Properties predicted by machine learning for real and hypothetical materials (not calculations)

Mo5SnAs2 (I4/mcm), (001) surface / ML-r2SCAN / work function: 4.25 eV
Al2Zn2Ce (105) surface (I4/mmm) / ML-r2SCAN / work function: 3.68 eV